Calculated results with some random noise added

Within approximate HSE06 hybrid DFT, a cadmium–iron defect pair (Cd_Ga–Fe_Ga) in GaN is found to have an acceptor ionization energy (0/-) of 0.5 eV.
Within approximate HSE06 hybrid DFT, Be on B's site next to O on N's site in h-BN (P63/mmc) (remark: at or just beyond a band edge in HSE06) is found to have an acceptor ionization energy (0/-) of 5.5 eV.
Lu on Hf's site next to S on O's site in monoclinic HfO2 (P21/c) was studied in approximate HSE06 hybrid DFT (remark: a level of Lu_Hf–S_O may be missing), where its E(3+/+) - E_VBM equals 1.99 eV.
Within approximate HSE06 hybrid DFT, Al on Zr's site next to a vacancy of O in HfZrO4 (Pc) (an ordered alloy) is found to have an E(2+/+) - E_VBM of 0.47 eV.
Within approximate HSE06 hybrid DFT, an aluminum–silicon defect pair (Al_Si–Si_Hf) in hafnon (HfSiO4) (remark: Al_Si–Si_Hf can rearrange into a lower defect) is found to have an acceptor ionization energy (0/-) of 0.82 eV.
Bi on Si's site next to a vacancy of Si in diamond cubic Si (Fd-3m) was studied in approximate HSE06 hybrid DFT, where its acceptor ionization energy (0/-) equals 0.74 eV.
A sulfur–nitrogen defect pair (S_C–N_i) in 4H-SiC was studied in approximate HSE06 hybrid DFT, where its E(+/-) - E_VBM equals 2.77 eV.
Within approximate HSE06 hybrid DFT, a carbon–vacancy defect pair (C_Al–Va_Al) in alpha-Al2O3 (R-3c) (remark: C_Al–v_Al(-3) may not be converged) is found to have an E(2-/3-) - E_VBM of 5.92 eV.
Al on Si's site next to C on N's site in β-Si3N4 (P63/m) was studied in approximate HSE06 hybrid DFT, where its E(+/0) - E_VBM equals 0.57 eV.
Within approximate HSE06 hybrid DFT, a calcium–magnesium defect pair (Ca_Al–Mg_Al) in AlN is found to have an acceptor ionization energy (0/-) of 1.05 eV.
A fluorine–oxygen defect pair (F_O–O_i) in hexagonal La2O3 (P-3m1) was studied in approximate HSE06 hybrid DFT (remark: F_O–O_i(-1) has rearranged away from the named sites; the host may rearrange around F_O–O_i(-3)), where its E(-/3-) - E_VBM equals 5.08 eV.